# Machine-learning estimates for real and hypothetical materials (not calculations)

ML-r2SCAN+rVV10 with HSE06 band edges run on BeHg2Te2S2 in Cc, No. 9, V_Be center (remark: further charges may be stable) finished: (−1/0) thermodynamic transition level above the valence band edge = 0.27 eV